According to ML-r²SCAN+rVV10, the (2-1-11) surface of Ba6Ca2VO9 (space group P-31m) has a surface energy σ of 0.6 J/m2.
At the ML-r2SCAN level, Zn15SnSi16Sb8P24 (101) (space group #1) shows a surface energy σ of 0.8 J/m2.
According to ML-r²SCAN+rVV10, AgRuS3 (001) (space group #4) has a surface energy σ of 0.7 J/m2.
According to ML-r²SCAN+rVV10, KSrAg2Te4 (107) (space group #107) has a surface energy σ of 0.5 J/m2.